Machine-learning estimates for real and hypothetical materials (not first-principles results).

BaSiF6 (11-20) [R-3m]/CuGaSe2 (103) [I-42d] / ML-r2SCAN+rVV10 with HSE06 band edges / valence band discontinuity ΔE_v (positive if higher in BaSiF6) -5.39 eV
Ca3SiO (100) [Pnma]/SrSi6N8 (010) [Imm2] / ML-r2SCAN+rVV10 with HSE06 band edges / valence band discontinuity ΔE_v (positive if higher in Ca3SiO) 2.70 eV
BeSiN2 (010) [Pna2_1]/ThSe2 (101) [Pnma] / ML-r2SCAN+rVV10 with HSE06 band edges / valence band discontinuity ΔE_v (positive if higher in BeSiN2) -1.61 eV
Fm-3m CaS(100) on P-3m1 SnS2(0001) / ML-r2SCAN+rVV10 with HSE06 band edges / valence band discontinuity ΔE_v (positive if higher in CaS) 1.62 eV
KTaO3 (110) [Pm-3m]/Y2Ti2O7 (110) [Fd-3m] / ML-r2SCAN+rVV10 with HSE06 band edges / valence band discontinuity ΔE_v (positive if higher in KTaO3) -0.02 eV
Pnnm RuAs2(010) on R-3 BaSnF6(11-20) / ML-r2SCAN+rVV10 with HSE06 band edges / valence band discontinuity ΔE_v (positive if higher in RuAs2) 5.52 eV
C2/c Ta2O5(100) on R-3 Ba2BiSbO6(10-14), fit 2 / ML-r2SCAN+rVV10 with HSE06 band edges / valence band discontinuity ΔE_v (positive if higher in Ta2O5) -1.64 eV
InS (100) [Pnnm]/MoSe2 (0001) [P6_3/mmc] / ML-r2SCAN+rVV10 with HSE06 band edges / valence band discontinuity ΔE_v (positive if higher in InS) -1.74 eV
Ge2As2Te5 (0001) [P-3m1]/MgGeN2 (010) [Pna2_1] / ML-r2SCAN+rVV10 with HSE06 band edges / valence band discontinuity ΔE_v (positive if higher in Ge2As2Te5) 1.54 eV
Ibam SiSe2(010) on R-3m B(11-20) / ML-r2SCAN+rVV10 with HSE06 band edges / valence band discontinuity ΔE_v (positive if higher in SiSe2) -2.15 eV
Li3P (0001) [P6_3/mmc]/BN (0001) [P6_3/mmc] / ML-r2SCAN+rVV10 with HSE06 band edges / valence band discontinuity ΔE_v (positive if higher in Li3P) 3.74 eV
CaCd2Sb2 (0001) [P-3m1]/K2Pt (111) [Fm-3m] / ML-r2SCAN+rVV10 with HSE06 band edges / valence band discontinuity ΔE_v (positive if higher in CaCd2Sb2) 1.34 eV
CoAsS (010) [Pca2_1]/InS (010) [Pnnm] / ML-r2SCAN+rVV10 with HSE06 band edges / valence band discontinuity ΔE_v (positive if higher in CoAsS) -0.03 eV
LuN (100) [Fm-3m]/CaWO4 (001) [I4_1/a] / ML-r2SCAN+rVV10 with HSE06 band edges / valence band discontinuity ΔE_v (positive if higher in LuN) 4.41 eV
CsF (100) [Fm-3m]/Rb2HgO2 (001) [I4/mmm] / ML-r2SCAN+rVV10 with HSE06 band edges / valence band discontinuity ΔE_v (positive if higher in CsF) -2.55 eV
P-3m1 MgI2(0001) on P21/c LaTaO4(100), fit 3 / ML-r2SCAN+rVV10 with HSE06 band edges / valence band discontinuity ΔE_v (positive if higher in MgI2) 0.18 eV